Source of all values: a machine-learned model estimating the named method's output, not calculations or measurements. Some random noise has been added.

Density functional theory with surrogate r²SCAN+rVV10 puts the relaxed work of separation for gallium(010) in contact with tantalum monoboride (111) across an interface containing 6.1 atoms of Cl per square nanometre (remark: this method has passed no lab check, and failed one on pairs that react) at 1.1 J/m^2.
Surrogate r2SCAN meta-GGA predicts the energy of segregation (dopant at the optimal interface site minus dopant in the semiconductor) for an extra F atom between lattice sites placed at the erbium bismuthide (relaxed from COD 1539423)-on-silicon(111) interface (remark: an idealized interface) to be -3.3 eV.
For sodium chloride (001) coated with gold(001), with 7.7e14 Mg atoms per square centimetre at the boundary (remark: not checked against measurements), the surrogate r2SCAN meta-GGA work of adhesion (energy per area to part the interface into relaxed surfaces, leaving the impurity where the energy is lower) is 0.56 J/m^2.
We consider a layer of gold(111) on a substrate of tungsten trioxide (001) with 0.47 ML of F sandwiched between them (remark: this method failed a lab check: a work of adhesion's change between two substrates), for which the surrogate r²SCAN+rVV10 relaxed separation work (lower of the values for leaving the impurity on the film or on the substrate) is about 0.96 J/m^2.
For the pairwise binding energy of Cl substituting for S and Cr on the W sublattice side by side in single-layer tungsten disulfide (remark: all defects neutral), surrogate HSE06 hybrid DFT yields 1.94 eV.
The surrogate HSE06 hybrid DFT value of the binding energy of the complex for neutral defects (> 0 is attractive) for Ru on C's site next to interstitial Cr in C (Fd-3m) is about 4.4 eV.
Within surrogate HSE06 hybrid DFT, the binding energy of the added interstitial for the complex formed when a single C interstitial joins the vacancy-centred P2V cluster in diamond cubic silicon (No. 227) (remark: all defects neutral) comes to 3.31 eV.
